{"compound": "Al6Ge3TeO2", "space_group": "P2/m", "method": "ML-r2SCAN+rVV10, quasi-harmonic to first order", "mean linear thermal expansion at 300 K by r2SCAN [10⁻⁶/K]": 8}
{"compound": "Cd2LaNbO6", "space_group": "P21/c", "method": "ML-r²SCAN", "hole mass [m_e]": 4}
{"compound": "HfZrSi", "space_group": "P4/nmm", "method": "ML-r²SCAN", "formation energy [eV/atom]": -0.8}
{"compound": "P2Te2Se", "space_group": "R-3m", "method": "ML-rev-vdW-DF2", "estimated band gap [eV]": 0.3}
{"compound": "a-SiO2/a-HfO2 heterostructure with a ternary oxide interlayer of 75 cation% Sr and 25 cation% Ta", "method": "ML-r²SCAN", "remark": "a learned potential made the glass; this method failed a lab check; the HfO2 is largely crystalline", "threshold shift [V]": -0.93}
{"compound": "bcc aluminum", "system": "dilute limit of La doping", "method": "ML-r²SCAN", "heat of solution from its element [eV]": 0.3}
{"compound": "titanium selenide Ti5Se4", "space_group": "I4/m", "method": "ML-r²SCAN", "bulk modulus [GPa]": 73}
{"compound": "IrGe3 on amorphous Al2O3 with 4.5 O/nm² between them", "method": "ML-r²SCAN", "remark": "a learned potential made the glass", "unrelaxed work of separation [J/m²]": 2.1}
{"compound": "(0001) Au2CaSi4S4 surface", "space_group": "P-3m1", "method": "ML-r²SCAN", "ionization potential [eV]": 5.5}
{"compound": "cesium titanium bromide CsTiBr3", "space_group": "P-1", "method": "ML-r2SCAN+U+rVV10 and HSE06", "static dielectric constant": 7}
{"compound": "Cs4La2YScTe8", "space_group": "P2", "method": "ML-r2SCAN+rVV10", "formation energy [eV/atom]": -1.7}
{"compound": "Zn2GaSbP4", "space_group": "Pmn2_1", "system": "O dopant on a P site", "method": "ML-HSE", "remark": "further charges may be stable", "transition level above valence band (0/-1) [eV]": 0.8}